Approximate values: calculated results with some random noise added.

Applied to the N(i)-B(Ga) complex in gallium nitride (GaN), approximate DFT (r2SCAN) gives the binding energy E_b (energy cost of separating the pair) for B(Ga)^× + N(i)^• ⇌ (B(Ga)-N(i))^• as about 1.07 eV.
For the V(Al)-Y(Al) complex in alpha-alumina (R-3c) (remark: Y_Al–v_Al can rearrange into a lower defect), the approximate hybrid DFT (HSE06) metastable charge-state transition level (2−/1−) under the CBM is about 6.15 eV.
Modelling a solid solution of scandium in iridium at a temperature of 750 K with approximate DFT (r2SCAN), one finds that the lowest site segregation energy ΔE_seg is about -1.1 eV.
For the E_rel of an interstitial in the GaP interior vs. the main interface site of the GaP/Si(001) interface containing O interstitials (1.69 x 10^14 cm^-2), approximate hybrid DFT (HSE06) yields about 1.54 eV.
The approximate r2SCAN+rVV10 work of separation W_sep for P42/mnm MnF2(100) on R-3c Al2O3(01-12) is 2.22 J/m2.
We consider Si on C's site next to a vacancy of C in C (Fd-3m), for which the approximate hybrid DFT (HSE06) binding energy E_b (energy cost of separating the pair) for neutral defects is about 4.8 eV.
According to approximate r2SCAN+rVV10 with HSE06 band edges, the conduction-band offset (AgI minus Te) for AgI(100) on a Te(10-10) substrate equals 1.4 eV.
The approximate PBE0 functional places the charge-state transition level (1+/3+) referenced to the VBM for the Hf(Al)-C(N) complex in aluminum nitride (AlN) at 0.6 eV.
With the approximate DFT (r2SCAN) functional, the free energy of grain boundary segregation for a solid solution of carbon in palladium at a temperature of 900 K works out to -0.1 eV.
Density functional theory with approximate r2SCAN+rVV10 with HSE06 band edges puts the valence-band offset (LaOBr minus PbO) for a PbO/LaOBr van der Waals heterostructure (remark: this method failed a lab check: barrier for holes) at -2.7 eV.
What does approximate DFT (r2SCAN) give for the activation barrier for 3D migration (upper bound) of Ag(i) migration in silica (SiO2) (P3221, α-quartz, neutral charge state, unpaired electrons: 1) (remark: The lowest form's or the saddle's largest moves, in the smaller cell and then in HSE06, add up to over 0.8 Å, so HSE06's value is less sure)? about 1.1 eV.
Within the approximate hybrid DFT (HSE06) approximation, the charge-state transition level (0/1+) under the CBM for interstitial H next to interstitial N in wurtzite GaN (P63mc) takes the value 1.5 eV.
Using approximate r2SCAN (Ansatz, on a learned potential's structure, mesh ang: 24, spin orbit: True), we find that the energy of segregation per defect for a Σ3(112) grain boundary in W with Si for its tight atom is -0.61 eV.
Checked the approximate hybrid DFT (HSE06) binding energy E_b (energy cost of separating the pair) for C(O)^•••••• + Si(Hf)^× ⇌ (C(O)-Si(Hf))^•••••• for the Si(Hf)-C(O) complex in HZO (HfZrO4) (Pc, ordered mixed crystal) (remark: the host may rearrange around C_O–Si_Hf(+6); C_O–Si_Hf(+6) may not be converged; the host may rearrange around C_O(+6); C_O(+6) may not be converged) and got about 2.9 eV.
Approximate r2SCAN+rVV10 with HSE06 band edges | F-43m AlAs(100) on I-42m Cu2CdSnTe4(001) | conduction-band offset (AlAs minus Cu2CdSnTe4) | about 1.6 eV
Evaluating the Φ_Bn shift for a-Ti0.50Si0.50/Si (wide contact sample 1, dopant: In_Si, plane 3, site 1, NN: 4 Si) with approximate r2SCAN (VASP, relaxed) gives 0.08 eV.
The valence-band offset (Sr3Ti2O7 minus InSbS3) that approximate r2SCAN+rVV10 with HSE06 band edges assigns to Sr3Ti2O7(001) on an InSbS3(001) substrate is 1.4 eV.
For B(i) migration in zirconia (ZrO2) (P42/nmc, tetragonal, 3+ charge state) (remark: With this defect the whole of the smaller supercell can distort from the tetragonal structure, and fall in r2SCAN by 0.2 eV), the activation barrier for 3D migration (upper bound) expected from approximate DFT (r2SCAN) is about 1.6 eV.
